Predictions of a model fitted to DFT for materials that may not exist (not simulated directly).

With ML-r²SCAN+rVV10, we obtain for the (100) surface of C8H7CuIN3 (P-1) (from the bulk band edges) an ionisation energy of 4.32 eV. Calculations on monolayer PtTe2 on IrO2(110) with ML-r²SCAN+rVV10 yield an energy per unit area to separate the interface into unrelaxed slabs of 1.19 J m-2. With ML-DFT-r2SCAN, we obtain for the (213) surface of ZrNi2P2 (I4/mmm) a workfunction of 4.27 eV. With ML-DFT-r2SCAN, we obtain for monoclinic Cr5Se6 (C2/m) a shear modulus of elasticity of 36.3 GPa. Calculations on the (100) surface of Pd5ZnNi2 (Cmmm) with ML-DFT-r2SCAN yield a workfunction of 4.68 eV. Calculations on tetragonal RaIr2Al2 (P4/nmm) with ML-r²SCAN+rVV10 yield a bulk elastic modulus of 82 GPa. With ML-DFT-r2SCAN, we obtain for triclinic Ba4Y3F17 (P1) an estimated energy gap of 7.54 eV. With ML-PBE0, we obtain for CsLuCuF6 (Pnma) an ε(0) of 8.2. With ML-DD-RSH-CAM, we obtain for the point defect N(Se) in orthorhombic RbBeScSe3 (Cmcm) (remark: further charges may be stable) an ε(+1/0) − Ev of 0.32 eV. With ML-HSE06 with spin-orbit coupling where it matters, averaged at 300 K, over all directions, we obtain for Sr4SiSe2 (I-42d) (carriers: holes) a ⟨mh*⟩ (HSE06) of 0.80 m0. Calculations on the Co3Bi–a-HfSiO4 interface with ML-DFT-r2SCAN (remark: a learned potential made the glass) yield a work per unit area to separate the interface without relaxation of 0.11 J m-2. With ML-DFT-PBEsol, we obtain for cubic Ir2SbAl (Fm-3m) a ρ(300 K) of 29.2 μΩ-cm. With ML-DFT-r2SCAN, we obtain for amorphous SiO2/HfO2 with an oxide layer of 50% Bi and 50% Ge (remark: a learned potential made the glass; this method failed a lab check; the HfO2 is largely crystalline) a threshold-voltage change (ΔVTH) of -0.489 V. Calculations on rhombohedral Sn2B2S6 (R-3) with ML-HSE06+D3 yield an estimated energy gap of 1.22 eV. Calculations on crystalline Ti3IrN4 on amorphous HfO2 with 4.5 O/nm² between them with ML-DFT-r2SCAN (remark: a learned potential made the glass) yield a work per unit area to separate the interface without relaxation of 4.49 J m-2. With ML-r²SCAN+rVV10 with HSE06 band edges, we obtain for the point defect F(S) in monoclinic boron disulfide (P21/c) (in the growth limit that most favours this defect) (remark: further charges may be stable) a formation energy (EF = Eg/2) of 1.60 eV.